Calculated results with some random noise added

crystal & case & theory & binding energy (positive if they attract) (Fermi level at the conduction band's bottom) [eV] \\
\hline
gallium nitride & magnesium–beryllium complex (MgGa–BeGa) & approximate HSE06 & -0.52 \\